Surrogate-model predictions for possibly hypothetical materials (not first-principles results):

[ML-HSE06] P [#2], point defect O_P (remark: further charges may be stable): acceptor ionization energy (0/-1) = 1.54 eV
[ML-HSE06 with spin–orbit coupling] Al0.9375Ga0.0625As0.375Sb0.625/Cd0.75Mg0.25S0.5Se0.5 heterojunction, pseudomorphic on GaSb(001) (remark: this method failed a lab check): ΔEc (Cd0.75Mg0.25S0.5Se0.5 relative to Al0.9375Ga0.0625As0.375Sb0.625) = -0.77 eV
[ML-r2SCAN] RaPdSi [#198], (100) facet: vacuum work function = 2.81 eV
[ML-HSE06] PbBi11O11(SO3)6F [#1]: estimated band gap = 3.67 eV
[ML-HSEsol] Ba6SrCa2Sb6 [R-3]: electronic part of the relative permittivity (εel) = 7.95
[ML-r2SCAN with HSE06 band edges] HfGa2/Si(111) (remark: this method failed a lab check): electron Schottky barrier = 0.35 eV
[ML-r2SCAN+rVV10] amorphous Zn49Ti34Zr17 oxide (remark: a learned potential made the glass): formation energy = -2.71 eV atom⁻¹
[ML-r2SCAN+U] Mn3V2P3O12 [#2]: electron effective mass m* = 11.5 mₑ
[ML-r2SCAN] Sr5Cu3Ag2Rh10 [R3m]: plasma frequency = 2.87 eV
[ML-r2SCAN+U] Ca10NiCr9O40 [#119]: estimated band gap = 0.79 eV
[ML-r2SCAN] Co2TiO4 [#227], (100) facet: ΔE_ads(H2O) at the r²SCAN level = -1.09 eV
[ML-r2SCAN+U] Mo11RhPb12O48 [#10]: compression modulus = 79 GPa
[an ML model of a dielectric-dependent hybrid with spin–orbit coupling] BiYO3/KNbO3 heterojunction, pseudomorphic on PbSnO3(001) (remark: this method failed a lab check): ΔEv (BiYO3 relative to KNbO3) = 0.70 eV
[ML-r2SCAN+rVV10] Al0.55Si0.4B0.05O1.411N0.192 glass (remark: a learned potential made the glass): formation energy = -2.80 eV atom⁻¹
[ML-r2SCAN] Mn24AlW8C7 [#107]: plasma frequency = 1.52 eV
[ML-r2SCAN+rVV10] Li2ONSeF [#29], (010) facet: E_surf = 0.28 J/m2
[ML-HSE06] triclinic CaGe2O5, point defect Ga_Ge (remark: further charges may be stable): acceptor ionization energy (0/-1) = 1.06 eV
[ML-r2SCAN] Hf2GaIn [#12], (001) facet: ΔE_ads(OH) at the r²SCAN level = -1.71 eV
[ML-r2SCAN] BeSr2Ag16 [#160], neutral point defect V_Be, under beryllium-rich conditions: ΔEf = 0.29 eV
[ML-r2SCAN] C12H11ClO [#14]: r2SCAN electronic dielectric constant = 2.99
[ML-r2SCAN] K2CeNpN4 [#10]: estimated band gap = 0.91 eV
[ML-r2SCAN+rVV10] AlSn4Ge2VO16 [Pmma]: estimated band gap = 1.44 eV
[ML-HSE06] Ca3LuSb3 [Cc]: estimated band gap = 0.90 eV
[ML-r2SCAN+rVV10] Pnma Pt2Ge3(100) on Pnnm OsP2(101) (remark: this method failed a lab check): work per unit area to separate the interface into two free surfaces = 2.77 J/m2